At the ML-r²SCAN+U level, CuMgO4Si in P42/m shows a predicted bandgap energy of 2.21 eV. According to ML-r²SCAN+rVV10, Ba2SnTe3 in C2/c has a predicted bandgap energy of 1.93 eV. According to ML-r²SCAN, InSbSc5Sn in P-4m2 has a predicted bandgap energy of 0.00 eV. At the ML-r²SCAN level, Al2Ga2NbPd2Zr in P-4m2 shows a predicted bandgap energy of 0.00 eV. According to ML-r²SCAN, Ca2MnAsN in P4/mmm has a predicted bandgap energy of 0.00 eV. At the ML-r²SCAN+rVV10 level, Bi2CsNaO4 in Fdd2 shows a predicted bandgap energy of 2.29 eV. At the ML-r²SCAN level, Sr3Hf3MoN8 in R-3m shows a predicted bandgap energy of 0.49 eV. According to ML-r²SCAN, GaSr in Fdd2 has a predicted bandgap energy of 0.00 eV. At the ML-r²SCAN+rVV10 level, BiIr2O7 in Pbcn shows a predicted bandgap energy of 0.00 eV. At the ML-r²SCAN level, Nb6RuZn in P4/mmm shows a predicted bandgap energy of 0.00 eV. At the ML-r²SCAN level, Mg3In9Fe9Ge8Ru3 in P4mm shows a predicted bandgap energy of 0.00 eV. According to ML-r²SCANh, KTi2TeO7 in R3 has a predicted bandgap energy of 1.39 eV.